Approximate values from a learned model for materials that may not exist (not simulated directly)

With ML-r²SCAN, we obtain for an amorphous SiO<sub>2</sub>/HfO<sub>2</sub> gate stack with 75% In–25% Lu oxide dipole layer (remark: a learned potential made the glass; this method failed a lab check; the HfO2 is largely crystalline) a gate threshold voltage shift of -0.159 V.

With ML-r²SCAN, we obtain for an amorphous SiO<sub>2</sub>/HfO<sub>2</sub> gate stack with 75% Pr–25% Po oxide dipole layer (remark: a learned potential made the glass; this method failed a lab check; the HfO2 is largely crystalline) a gate threshold voltage shift of -0.790 V.